Estimates, from a fitted model

Columns: ML-estimated formation enthalpy per atom [eV per atom]; ML-estimated volume per atom [Å³]; ML-estimated thermal conductivity λ [W/mK]
Y₂I₃O₇ is -1.93 16.54 2.11
Pnma KIBr2 is -1.09 36.4 0.52
V₀.₉₇S₀.₇Se₁.₃ is -0.84 19.08 2.68
TaAlCu2 is -0.19 13.96 30.3
P₁₄W₅O₃₆ is -2.14 13.70 4.91
K₂NO₄ is -1.18 16.12 1.33
Cs₆HfBeF₁₂ is -3.43 21.1 0.67
LuO₃Ir is -2.31 11.26 6.2
Mn7GeO12 is -2.03 10.29 4.21
RbH₂IO is -1.26 22.9 0.94
Tm₂MgO₄ is -3.68 12.93 3.91
orthorhombic Rb₂MgScF₇ (Imma) is -3.77 15.41 1.63
Cs2C4O9 is -1.71 16.45 1.52
Ga₂Si₇ is 0.02 19.34 25.5
Hf₃Ni₂O₈ is -2.96 11.22 4.27
Nb₂Cr₂O₁₁ is -2.15 14.55 3.71